Estimates, from a fitted model

Recall that the ML-estimated hardness H of CoTi$_{4}$Eu$_{2}$O$_{12}$ is 9.7 GPa.

Recall that the ML-estimated volume per atom of Ti$_{5}$Sr$_{4}$Ge$_{4}$O$_{22}$ is 12.45 Å³.

Recall that the ML-estimated forbidden gap of CdTe$_{0.47}$S$_{0.53}$ is 1.7 eV.

Recall that the ML-estimated elastic constant C12 of Ag$_{0.9}$Sb$_{0.1}$ is 85 gigapascals.